Rough figures, taken from calculations and perturbed at random

| Formula | Symmetry | System | Theory | Remark | Result |
|---|---|---|---|---|---|
| HfSiO4 | I41/amd | interstitial H | approximate HSE | - | trap level E_t − E_v (-/+) 4.56 eV |
| cubic indium(III) phosphide | F-43m, No. 216 | O_P-Va_In | approximate HSE | O_P–v_In(+2) can rearrange into a lower defect; O_P–v_In can rearrange into a lower defect; the host may rearrange around O_P–v_In(+2) | trap level E_t − E_v (0/2+) 0.37 eV |
| bromellite (beryllia) | - | Va_Be defect | approximate HSE | - | trap level E_t − E_v (2-/-) 2.17 eV |
| quartz (silicon dioxide) | P3221, No. 154 | Zr_Si-Va_Si | approximate HSE | Zr_Si–v_Si(-2) can rearrange into a lower defect; Zr_Si–v_Si(-2) may not be converged; Zr_Si–v_Si(-4) can rearrange into a lower defect; Zr_Si–v_Si(-4) has rearranged away from the named sites; Zr_Si–v_Si(-4) may not be converged; Zr_Si–v_Si can rearrange into a lower defect | trap level E_t − E_v (4-/2-) 6.55 eV |
| beta-gallia | - | In_Ga-Mg_Ga | approximate HSE | - | trap level E_t − E_v (-/0) 1.03 eV |
| zircon-type ZrSiO4 | - | La_Zr defect | approximate HSE | - | trap level E_t − E_v (-/0) 1.02 eV |
| ZB gallium(III) arsenide | - | Ga_As-Zn_Ga | approximate HSE | - | trap level E_t − E_v (-/0) 0.49 eV |
| anatase (titania) | - | N_O-N_O | approximate HSE | a level of N_O–N_O may be missing | trap level E_t − E_v (2-/2+) 3.14 eV |